Machine-learning estimates for known or invented materials

Calculations on hexagonal YSc6Cr (space group P-6m2) with ML-r²SCAN yield a G of 28 GPa. Calculations on monoclinic CaAs2O4 (space group C2/m) with ML-r2SCAN+rVV10 yield an effective hole mass of 2.0 m_e.